Learned estimates of DFT results for possibly hypothetical materials (not first-principles results):

ML-r2SCAN+rVV10 with HSE06 band edges run on Sn(100)/monolayer h-BN junction (remark: this method failed a lab check) finished: Schottky barrier Φn = 2.83 eV